Approximate values from a learned model for possibly hypothetical materials.

Formula  Space group  Method  Remark  Result
KTaO3/Ba0.5Sr0.5TiO3 on LaScO3(001)  -  an ML model of a dielectric-dependent hybrid+SOC  this method failed a lab check  conduction band discontinuity ΔEc (positive if higher in Ba0.5Sr0.5TiO3) -0.2 eV
In0.5Al0.0625Ga0.4375As/ZnSTe (Te content 81.25%) heterojunction, coherently strained to (001)-oriented InP  -  ML-HSE06+SOC  this method failed a lab check  valence band discontinuity ΔEv (positive if higher in In0.5Al0.0625Ga0.4375As) 0.1 eV
SrPdCa2  Cmcm  ML-r2SCAN  -  plasma energy ħω_p 2.8 eV
Pm-3m TbMg(100)/P63/mmc YCuO2(11-22) junction  -  ML-r2SCAN+rVV10  this method failed a lab check  work of separation per unit area 2.7 J m⁻²